Estimates, from a fitted model

ML-estimated modulus of compression [gigapascals]:
Hf₀.₀₃₄Mo₀.₈₁₆P₀.₁B₁.₉, 274
K₂BaCr₂O₈, 41.9
Mg₂SrH₆, 44.5
chromium diarsenide (CrAs₂), 121
LiBSi₃O₈, 80
tetragonal SrClBr (P4/nmm), 35.1
Ni₂Mo₃C₀.₅N₀.₅, 339
PrFeGe, 78
GaTa₄Te₈, 64
orthorhombic MnAuP₀.₆As₀.₄ (Pnma), 97
BaSm2Al2O7, 157
tetragonal CoAs₂S₄ (I-4), 26.5
ScSbS₄, 35.1
orthorhombic YbAgC₂ (Amm2), 85
SrFe2Al9, 82
Li₂MgSi₀.₀₃Sn₀.₉₇, 36.9